Surrogate-model predictions

2H-WSe2 in P63/mmc, complex of a V_W vacancy and a Cr atom at an interstitial site | surrogate HSE06 (remark: shallow levels aren't counted) | charge transition level (0/-1) below the conduction band minimum: 0.87 eV
β-Ga2O3 in C2/m, In on Ga's site next to interstitial F | ML-predicted HSE06 (remark: shallow levels aren't counted) | distance of the 0/-1 level below the conduction band: 2.91 eV
HfZrO4 in Pc, Li in place of one Hf atom next to a C atom at an interstitial site, an ordered alloy | ML-predicted HSE06 (remark: shallow levels aren't counted) | CBM-referenced depth of ε(+1/-1): 1.76 eV
alpha-quartz SiO2, Ga_Si-Sn_Si pair | estimated HSE06 (remark: shallow levels aren't counted) | 0/-1 transition level relative to the CBM (downward): 6.2 eV
diamond, nearest-neighbor pair of Ge at a C site and Bi at a C site | ML-HSE06 (remark: shallow levels aren't counted) | transition level below conduction band (+1/0): 2.09 eV
θ-Al2O3, substitutional Sn on the Al site as a nearest neighbour of a single Ga atom replacing O | surrogate HSE06 (remark: shallow levels aren't counted) | +6/+4 transition level relative to the CBM (downward): 6.1 eV
rutile GeO2, Cl atom at an interstitial site beside a C interstitial | ML-HSE06 (remark: shallow levels aren't counted) | distance of the 0/-1 level below the conduction band: 0.38 eV
sphalerite-type CdTe, nearest-neighbor pair of an O interstitial and Ti substituting for Cd | ML-predicted HSE06 (remark: shallow levels aren't counted) | +2/0 transition level relative to the CBM (downward): 0.68 eV